Machine-learning estimates, not calculations

[estimated r²SCAN+rVV10] W2B(001) on a ZnTe(100) substrate (remark: this method failed a lab check: work of separation): work per unit area to separate the interface into two free surfaces = 2.22 J/m²
[estimated r²SCAN+rVV10] PbClF(001) on a CuCrO2(1-102) substrate: work per unit area to separate the interface into two free surfaces = 0.6 J/m²
[estimated r²SCAN+rVV10] LaRh2(100) on a K3OI(100) substrate (remark: this method failed a lab check: work of separation): work per unit area to separate the interface into two free surfaces = 1.73 J/m²
[estimated r²SCAN+rVV10] Ca(111) on MoSi-ended Mo3Si(001) (A15 structure) (remark: this method has passed no lab check, and failed one on pairs that react): reversible work per unit area to separate the interface into two free surfaces = 2.37 J/m²
[estimated r²SCAN+rVV10] FePt(100) on an Au(111) substrate: work per unit area to separate the interface into two free surfaces = 3.21 J/m²
[estimated r²SCAN+rVV10] Fd-3m YIr2(100) on Cmcm Pd3S(001): work per unit area to separate the interface into two free surfaces = 3.67 J/m²
[estimated r²SCAN+rVV10] CrB4(001) on a Ta(111) substrate: work per unit area to separate the interface into two free surfaces = 5.01 J/m²
[estimated r²SCAN+rVV10] BP(110) on an YScO3(001) substrate: work per unit area to separate the interface into two free surfaces = 2.14 J/m²
[estimated r²SCAN+rVV10] Mo2GaC(0001) on an In4Te3(010) substrate (remark: this method failed a lab check: work of separation): work per unit area to separate the interface into two free surfaces = 1.75 J/m²
[estimated r²SCAN+rVV10] TiSi2(021) [Cmcm] on a tetragonal ZrO2(100) substrate (remark: this method failed a lab check: work of separation): work per unit area to separate the interface into two free surfaces = 1 J/m²
[estimated r²SCAN+rVV10] Li(111) on an YTaO4(001) substrate (remark: this method failed a lab check: work of separation): work per unit area to separate the interface into two free surfaces = 1.21 J/m²
[estimated r²SCAN+rVV10] P4/mmm MnIr(112) on R-3m KYS2(0001) (remark: this method failed a lab check: work of separation): work per unit area to separate the interface into two free surfaces = 0.51 J/m²
[estimated r²SCAN+rVV10] Ba2CaWO6(101) on a K3As(10-10) substrate: work per unit area to separate the interface into two free surfaces = 1 J/m²
[estimated r²SCAN+rVV10] I4/m XeIF7(001) on Fm-3m ScN(100): work per unit area to separate the interface into two free surfaces = 0.6 J/m²
[estimated r²SCAN+rVV10] Dy(0001) on a 6H SiC(10-10) substrate (remark: this method failed a lab check: work of separation): work per unit area to separate the interface into two free surfaces = 4.13 J/m²
[estimated r²SCAN+rVV10] Ta4N5(100) on a NaBr(110) substrate (remark: this method failed a lab check: work of separation): work per unit area to separate the interface into two free surfaces = 0.69 J/m²
[estimated r²SCAN+rVV10] Ru(10-10) on an YCu5(10-10) substrate: work per unit area to separate the interface into two free surfaces = 3.81 J/m²
[estimated r²SCAN+rVV10] Ti5Al2C3(0001) on a WSi2(110) substrate: work per unit area to separate the interface into two free surfaces = 4.83 J/m²
[estimated r²SCAN+rVV10] GaAs(110) on a LaRhO3(100) substrate: work per unit area to separate the interface into two free surfaces = 1.82 J/m²
[estimated r²SCAN+rVV10] W5Si3(101) on an YScO3(110) substrate (remark: this method failed a lab check: work of separation): work per unit area to separate the interface into two free surfaces = 1.96 J/m²
[estimated r²SCAN+rVV10] NbC(100) on a Te2SO7(010) substrate (remark: this method failed a lab check: work of separation): work per unit area to separate the interface into two free surfaces = 0.64 J/m²
[estimated r²SCAN+rVV10] I4/mmm Mn3Ga(001) on F-43m AlSb(110) (remark: this method failed a lab check: work of separation): work per unit area to separate the interface into two free surfaces = 1.95 J/m²
[estimated r²SCAN+rVV10] ScPt3(100) on a Sc2C(10-10) substrate: work per unit area to separate the interface into two free surfaces = 3.65 J/m²
[estimated r²SCAN+rVV10] InAs(110) on a MgH2(110) substrate: work per unit area to separate the interface into two free surfaces = 0.43 J/m²
[estimated r²SCAN+rVV10] Fm-3m Au(111) on Pnma SrZnO2(001) (remark: this method failed a lab check: work of separation): work per unit area to separate the interface into two free surfaces = 1.13 J/m²
[estimated r²SCAN+rVV10] Tb(10-10) on a SrAg5(10-10) substrate: work per unit area to separate the interface into two free surfaces = 2.25 J/m²
[estimated r²SCAN+rVV10] hexagonal La(0001) on a NbTe2(20-1) substrate: work per unit area to separate the interface into two free surfaces = 2.12 J/m²
[estimated r²SCAN+rVV10] FeAs2(010) on a CuInTe2(110) substrate: work per unit area to separate the interface into two free surfaces = 0.61 J/m²
[estimated r²SCAN+rVV10] HfTe2(0001) on a trigonal La2O3(01-11) substrate (remark: this method failed a lab check: work of separation): work per unit area to separate the interface into two free surfaces = 0.47 J/m²
[estimated r²SCAN+rVV10] monoclinic HfO2(11-1) on a RbO(011) substrate: work per unit area to separate the interface into two free surfaces = 0.36 J/m²
[estimated r²SCAN+rVV10] NbP(103) on a K2Se3(110) substrate (remark: this method failed a lab check: work of separation): work per unit area to separate the interface into two free surfaces = 0.89 J/m²
[estimated r²SCAN+rVV10] Ti3AlN(111) on a ZnSe(110) substrate (remark: this method failed a lab check: work of separation): work per unit area to separate the interface into two free surfaces = 1.96 J/m²